Task: estimate the ML-r2SCAN meta-GGA result for C20H20O6 (P-1).
Answer: static dielectric constant κ 3.97

Q: What does ML-r2SCAN meta-GGA give for CaNiOTe (#11)?
A: The static dielectric constant κ is 16.1.

Task: estimate the ML-r2SCAN0 result for YZr2VO8 (#82).
Answer: static dielectric constant κ 22.3

Task: estimate the ML-r2SCAN meta-GGA result for CaInI3 (#63).
Answer: static dielectric constant κ 18.6